Machine-learning estimates, not calculations

Compound, Functional, Remark, Result
hcp Tl(0001) with an orthorhombic PtGe(101) overlayer, ML-predicted r2SCAN+rVV10, -, ideal work of separation (W_sep) 1.51 J/m2
fcc Au(100) with an orthorhombic PdGe(011) overlayer, ML-predicted r2SCAN+rVV10, -, ideal work of separation (W_sep) 2.26 J/m2
Al3Sc(111)/Mo2B(101), ML-predicted r2SCAN+rVV10, "this method has passed no lab check, and failed one on pairs that react", separation work 3.6 J/m2
cubic Mo3Si(110) with a bcc Li(110) overlayer, ML-predicted r2SCAN+rVV10, -, ideal work of separation (W_sep) 2.5 J/m2
cubic CoSi2(111) with a rhombohedral SrSn2As2(0001) overlayer, ML-predicted r2SCAN+rVV10, -, ideal work of separation (W_sep) 0.98 J/m2
tetragonal ZnCN2(110) with a rhombohedral Ni3C(01-12) overlayer, ML-predicted r2SCAN+rVV10, this method failed a lab check: work of separation, ideal work of separation (W_sep) 1.36 J/m2
fcc Rh(110) with a tetragonal Ta2B(001) overlayer, ML-predicted r2SCAN+rVV10, -, ideal work of separation (W_sep) 5.9 J/m2
monoclinic TaSb2(10-1) with a cubic DyH2(111) overlayer, ML-predicted r2SCAN+rVV10, -, ideal work of separation (W_sep) 1.37 J/m2